ML-DFT-r2SCAN predicts that Al1 Ni2 Zr2 (P4/mbm) has a Fermi-level density of states of 0.61 per eV per atom. ML-DFT-r2SCAN predicts that Y2NiGa (P21/m) has a spectral reflectance R(λ) at 650 nm of 56.6 %. ML-r²SCAN+rVV10 predicts that H4 I2 K2 Ti1 (I4/mmm) has a DOS effective mass m*_DOS (holes) of 1.82 m₀.